Estimates for ideal, clean interfaces

| Crystal | Theory | Remark | Work of separation [J/m²] |
|---|---|---|---|
| AlInP2(100) [zincblende (110)] on Li2CN2(101) | ML-estimated r²SCAN+rVV10 | - | 0.5 |
| CoGa(110) on LiGa(100) | ML-estimated r²SCAN+rVV10 | - | 2.01 |
| rhombohedral BaTiO3(11-20) on SrAu2O4(110) | ML-estimated r²SCAN+rVV10 | - | 1.5 |
| Pd7Se4(110) on rhombohedral MoS2(0001) | ML-estimated r²SCAN+rVV10 | this method failed a lab check: work of separation | 0.71 |
| InTe(100) on IrO2(100) | ML-estimated r²SCAN+rVV10 | - | 1.72 |
| NbB2(11-20) on monoclinic MoO2(10-1) | ML-estimated r²SCAN+rVV10 | - | 1.94 |
| FeNi3(111) on tetragonal PbTiO3(100) | ML-estimated r²SCAN+rVV10 | this method failed a lab check: work of separation | 1.65 |
| TaN(11-20) (P-6m2) on Co2MnSi(111) | ML-estimated r²SCAN+rVV10 | - | 3.84 |